# ML estimates for real and hypothetical materials

## ordered MgTe$_{0.5}$Se$_{0.5}$ in #115, tellurium on the magnesium site, at the allowed chemical potentials that minimize its formation energy
ML-r²SCAN+rVV10 with HSE06 band edges results
remark: further charges may be stable
formation energy (E$_{F}$ = E$_{g}$/2): 1.97 eV

## Al$_{4}$C$_{2}$PoS in #82, polonium on the sulfur site, at the allowed chemical potentials that minimize its formation energy
ML-r²SCAN with HSE06 band edges results
remark: further charges may be stable
formation energy (E$_{F}$ = E$_{g}$/2): 0.80 eV

## Mo$_{4}$La$_{3}$O$_{16}$F in #2, copper in an interstitial position, at the allowed chemical potentials that minimize its formation energy
ML-r²SCAN with HSE06 band edges results
remark: further charges may be stable
formation energy (E$_{F}$ = E$_{g}$/2): 0.42 eV

## In$_{2}$Ba$_{3}$O$_{6}$ in #139, nitrogen atom occupying an oxygen lattice site, at the allowed chemical potentials that minimize its formation energy
ML-r²SCAN with HSE06 band edges results
remark: further charges may be stable
formation energy (E$_{F}$ = E$_{g}$/2): 2.54 eV

## PtTiGe in #216, gold atom occupying a germanium lattice site, at the allowed chemical potentials that minimize its formation energy
ML-r²SCAN with HSE06 band edges results
remark: further charges may be stable
formation energy (E$_{F}$ = E$_{g}$/2): 1.20 eV

## calcium metavanadate in #12, vanadium self-interstitial, at the allowed chemical potentials that minimize its formation energy
ML-r²SCAN with HSE06 band edges results
remark: further charges may be stable
formation energy (E$_{F}$ = E$_{g}$/2): 1.32 eV

## ordered MgSn$_{0.5}$Si$_{0.5}$P$_{2}$ in #82, aluminum atom occupying a silicon lattice site
an ML model of the study of a defect (r²SCAN+rVV10, against HSE06's band edges) results
remark: further charges may be stable
defect formation enthalpy at mid-gap E$_{F}$ under the growth conditions most favourable to the defect: 0.52 eV

## IrSbS in #61, chlorine atom occupying a sulfur lattice site, at the allowed chemical potentials that minimize its formation energy
ML-r²SCAN with HSE06 band edges results
remark: further charges may be stable
formation energy (E$_{F}$ = E$_{g}$/2): 1.21 eV

## RaPt2S4 in P21/m, interstitial Li
an ML model of the study of a defect (r²SCAN+rVV10, against HSE06's band edges) results
remark: further charges may be stable
defect formation enthalpy at mid-gap E$_{F}$ under the growth conditions most favourable to the defect: 0.81 eV

## silica in #14, gallium atom occupying a silicon lattice site
an ML model of the study of a defect (r²SCAN, against HSE06's band edges, with one trapped carrier's self-interaction removed) results
remark: further charges may be stable
defect formation enthalpy at mid-gap E$_{F}$ under the growth conditions most favourable to the defect: 0.78 eV

## BaMg2Zn3S6 in R-3m, Mg vacancy, in the growth that favours it most
ML-r²SCAN+rVV10 with HSE06 band edges results
remark: further charges may be stable
formation energy (E$_{F}$ = E$_{g}$/2): 0.64 eV

## yttrium(III) selenide in #70, fluorine atom occupying a selenium lattice site, at the allowed chemical potentials that minimize its formation energy
ML-r²SCAN+rVV10 with HSE06 band edges results
remark: further charges may be stable
formation energy (E$_{F}$ = E$_{g}$/2): 0.41 eV

## CaSiP$_{2}$ in #92, aluminum atom occupying a silicon lattice site
an ML model of the study of a defect (r²SCAN, against HSE06's band edges) results
remark: further charges may be stable
defect formation enthalpy at mid-gap E$_{F}$ under the growth conditions most favourable to the defect: 0.62 eV

## SnCa$_{4}$S$_{5}$ in #139, scandium atom occupying a calcium lattice site, at the allowed chemical potentials that minimize its formation energy
ML-r²SCAN with HSE06 band edges results
remark: further charges may be stable
formation energy (E$_{F}$ = E$_{g}$/2): 0.26 eV

## LaGeAsO$_{6}$ in #188, arsenic vacancy, at the allowed chemical potentials that minimize its formation energy
ML-r²SCAN with HSE06 band edges results
remark: further charges may be stable
formation energy (E$_{F}$ = E$_{g}$/2): 7.48 eV

## CaSc2S4 in Pnma, interstitial H, in the growth that favours it most
ML-r²SCAN with HSE06 band edges results
remark: further charges may be stable
formation energy (E$_{F}$ = E$_{g}$/2): 1.38 eV

## zinc rhodium oxide spinel, chlorine atom occupying an oxygen lattice site, at the allowed chemical potentials that minimize its formation energy
ML-r²SCAN with HSE06 band edges results
remark: further charges may be stable
formation energy (E$_{F}$ = E$_{g}$/2): 2.11 eV

## antimony selenide in #12, hydrogen in an interstitial position, at the allowed chemical potentials that minimize its formation energy
ML-r²SCAN with HSE06 band edges results
remark: further charges may be stable
formation energy (E$_{F}$ = E$_{g}$/2): 1.17 eV

## ordered Hf$_{0.25}$Zr$_{0.75}$O$_{2}$ in #1, manganese atom occupying a hafnium lattice site, at the allowed chemical potentials that minimize its formation energy
ML-r²SCAN with HSE06 band edges results
remark: further charges may be stable
formation energy (E$_{F}$ = E$_{g}$/2): 0.84 eV

## Fe$_{4}$GeO$_{4}$ in #36, germanium on the oxygen site, at the allowed chemical potentials that minimize its formation energy
ML-r²SCAN with HSE06 band edges results
remark: further charges may be stable
formation energy (E$_{F}$ = E$_{g}$/2): 2.18 eV

## AlCa$_{3}$Na$_{3}$P$_{4}$ in #186, magnesium atom occupying an aluminum lattice site
an ML model of the study of a defect (r²SCAN, against HSE06's band edges) results
remark: further charges may be stable
defect formation enthalpy at mid-gap E$_{F}$ under the growth conditions most favourable to the defect: 0.21 eV

## MgAg$_{3}$Ba$_{6}$Li$_{7}$Ge$_{4}$Si$_{2}$S$_{24}$ in #1, fluorine atom occupying a sulfur lattice site
an ML model of the study of a defect (r²SCAN, against HSE06's band edges) results
remark: further charges may be stable
defect formation enthalpy at mid-gap E$_{F}$ under the growth conditions most favourable to the defect: 1.62 eV

## SiS2 in I-42d, P on Si's site, in the growth that favours it most
ML-r²SCAN with HSE06 band edges results
remark: further charges may be stable
formation energy (E$_{F}$ = E$_{g}$/2): 0.72 eV

## ordered W$_{0.5}$Mo$_{0.5}$SeS in #187, hydrogen in an interstitial position, at the allowed chemical potentials that minimize its formation energy
ML-r²SCAN+rVV10 with HSE06 band edges results
remark: further charges may be stable
formation energy (E$_{F}$ = E$_{g}$/2): 1.35 eV